{"formula": "film of RuSc on a-SiO₂", "xc": "ML-r²SCAN", "remark": "a learned potential made the glass", "unrelaxed work of separation [J/m²]": 2.63}
{"formula": "SbTa on amorphous HfO2 with 4.5 O/nm² between them", "xc": "ML-r²SCAN", "remark": "a learned potential made the glass", "unrelaxed work of separation [J/m²]": 2.09}